Within ML-r2SCAN+rVV10 with HSE06 band edges, a ZrC(100) contact to ML GaS (remark: this method failed a lab check) is found to have an electron barrier height of 0.35 eV.